Estimated by a model fitted to DFT

Q: What does ML-HSE06 give for Al on Ga's site next to Si on N's site in wurtzite GaN (space group P63mc)?
A: The charge-conserving binding energy for Al_Ga(0) + Si_N(-1) → Al_Ga–Si_N(-1) is -0.22 eV.

Task: estimate the ML-HSE06 result for the nearest-neighbour pair of the F-on-O substitution and B occupying one Sn site in rutile SnO2.
Answer: fixed-charge binding energy for B_Sn(-1) + F_O(+1) → B_Sn–F_O(0) 1.15 eV

Q: What does ML-estimated HSE06 give for germanium replacing a zinc atom next to rhenium in place of one gallium atom in crystalline InGaZnO4, with Ga and Zn ordered in rows?
A: The binding energy when E_F lies at the valence band's top is -2.12 eV.

Q: What does ML-estimated HSE06 give for S on C's site next to interstitial H in 3C-SiC?
A: The binding energy (positive if they attract) (S_C(+2) + H_i(-1) → S_C–H_i(+1)) is 1.44 eV.

Task: estimate the estimated r2SCAN result for interstitially diffusing Ga [-1] in Al2O3 (θ-phase).
Answer: rate-limiting migration barrier 0.45 eV

Task: estimate the ML-HSE06 result for the 1NN complex of substitutional N on the Ge site with P substituting for Si in zinc-blende SiGe (an ordered alloy).
Answer: reaction energy gain for N_Ge(-1) + P_Si(+1) → N_Ge–P_Si(0) 1.22 eV

Q: What does ML-predicted HSE06 give for a nearest-neighbor pair of a H interstitial and Sr substituting for Al in wurtzite AlN (space group P63mc)?
A: The pair binding energy (Sr_Al(-1) + H_i(-1) → Sr_Al–H_i(-2)) is -0.23 eV.

Q: What does ML-estimated HSE06 give for Ca on the Ga site paired with a Nb atom occupying a Ga site in zinc-blende GaP (remark: shallow levels aren't counted)?
A: The 0/-1 level, VBM-referenced is 1.48 eV.

Task: estimate the estimated HSE06 result for a complex of Sb replacing a Ca atom and a vacancy on the F site in CaF2 (space group Fm-3m) (remark: shallow levels aren't counted).
Answer: transition level above valence band (-1/-2) 7.87 eV

Task: estimate the surrogate HSE06 result for the Si-on-Mo substitution directly beside a vacancy on the Mo sublattice in 2H-MoS2.
Answer: fixed-charge binding energy for Si_Mo(0) + v_Mo(-1) → Si_Mo–v_Mo(-1) 1.18 eV

Task: estimate the ML-HSE06 result for the nearest-neighbour pair of the B-on-Si substitution and the As-on-O substitution in low quartz (SiO2).
Answer: binding energy evaluated at mid-gap 1.81 eV

Q: What does surrogate HSE06 give for interstitial Ge atoms, q = +1 in zinc-blende ZnTe?
A: The kinetic barrier to long-range diffusion is 0.66 eV.

Task: estimate the ML-estimated HSE06 result for a nearest-neighbor pair of a Na interstitial and Ti replacing a Si atom in beta-Si3N4 (space group P63/m) (remark: shallow levels aren't counted).
Answer: transition level above valence band (0/-1) 4.58 eV

Task: estimate the ML-HSE06 result for Te substituting for O next to interstitial N in monoclinic HfO2 (remark: shallow levels aren't counted).
Answer: +3/+1 thermodynamic level (from VBM) 1.87 eV

Q: What does ML-predicted HSE06 give for the Cd_Sr-S_O complex in tetragonal SrTiO3 (space group I4/mcm)?
A: The neutral-state association energy is 0.37 eV.

Task: estimate the ML-r2SCAN result for the +2 state of the Co interstitial in ZrO2 (space group P21/c) (monoclinic).
Answer: migration barrier 3.15 eV

Q: What does surrogate HSE06 give for the Sn interstitial in the 0 charge state in LaAlO3 (rhombohedral)?
A: The long-range migration barrier is 1.03 eV.

Q: What does surrogate HSE06 give for the O_As-Cr_i complex in cubic GaAs (remark: shallow levels aren't counted)?
A: The energy of the +1/0 transition below the conduction band bottom is 0.63 eV.

Q: What does ML-predicted HSE06 give for a Na atom occupying a B site paired with interstitial Co in h-BN (space group P63/mmc) (remark: shallow levels aren't counted)?
A: The energy of the +2/+1 transition above the valence band top is 0.22 eV.

Q: What does ML-predicted HSE06 give for the nearest-neighbour configuration of Zn at a site normally held by Be and Ag on the Be sublattice in wurtzite BeO?
A: The energy released by the reaction Ag_Be(0) + Zn_Be(+1) → Ag_Be–Zn_Be(+1) is 0.29 eV.

Task: estimate the surrogate HSE06 result for the Mn_i defect paired with Li substituting for Zr at nearest-neighbour distance in HfZrO4 (space group Pc) (an ordered alloy).
Answer: stabilization energy of the pair in Li_Zr(-1) + Mn_i(+4) → Li_Zr–Mn_i(+3) 3.37 eV

Task: estimate the ML-predicted HSE06 result for W migration by the vacancy mechanism in InP (space group F-43m) (zinc-blende, on In's site, paired with a vacancy of In, charge -2).
Answer: energy barrier for diffusion (excluding formation) 2.12 eV

Q: What does estimated HSE06 give for substitutional C on the O site and Ta occupying one In site side by side in bixbyite In2O3 (space group Ia-3)?
A: The binding energy for E_F pinned at the conduction band's bottom is 0.74 eV.

Q: What does ML-HSE06 give for Ge on Ga's site next to interstitial F in β-Ga2O3 (space group C2/m)?
A: The binding energy (positive if they attract) (Ge_Ga(+1) + F_i(0) → Ge_Ga–F_i(+1)) is -0.07 eV.

Q: What does ML-estimated hybrid DFT (HSE06) give for the Na interstitial adjacent to the vanadium interstitial in cubic Sc2O3 (space group Ia-3) (remark: shallow levels aren't counted)?
A: The (+/2+) level's depth below the conduction band minimum is 1.36 eV.

Q: What does ML-HSE06 give for P on the Zr sublattice directly beside one C atom in place of a host O atom in zircon, ZrSiO4 (remark: shallow levels aren't counted)?
A: The -1/-3 thermodynamic level (from VBM) is 5.5 eV.

Q: What does ML-HSE06 give for interstitial Co next to interstitial Cr in 2H-WSe2 (space group P63/mmc)?
A: The binding energy (attraction positive) for Co_i(+1) + Cr_i(+1) → Co_i–Cr_i(+2) is -0.18 eV.